Estimates, from a fitted model

# ML-estimated band-gap energy [eV]; ML-estimated thermal conductivity [W/(m K)]; ML-estimated point of fusion [K]; ML-estimated formation enthalpy [eV/atom]; ML-estimated static dielectric constant
K2Se4SiZn 3.05 0.89 1056 -1.09 8.1
Nd10Se13.99S0.01O 1.99 1.12 1824 -2.28 20.5
CsHfLiSe3 1.81 0.72 1381 -1.55 19.9
CsTi0.8W1.2O6 3.23 1.43 1450 -2.59 24.3
LiSm2RuO6 1.42 2.25 1802 -2.71 22.0
K2Mg3(SeO3)4 5.38 1.86 1005 -1.83 7.1
Mn2NbAgO7 1.66 1.62 1427 -1.95 26.0
Ga2Na2S6Si 3.64 1.43 1026 -1.11 8.2
BrHoSe 3.02 2.28 1542 -2.14 10.6
Sm2Fe0.4Al0.6O4F 2.81 2.27 1972 -3.56 16.3
CrGd2I2O11 2.87 1.29 1171 -1.91 12.5
Ge2InRbSe6 2.16 0.65 947 -0.66 10.8
Rb0.1K0.9F 10.24 3.10 1058 -2.94 5.6
Ga0.796In0.204As0.19Sb0.81 0.55 4.90 963 -0.22 16.0
Ag3H2B5O10 3.63 2.31 948 -1.87 7.6
Li4.72Cr0.28SO6 3.63 2.63 1122 -2.21 6.5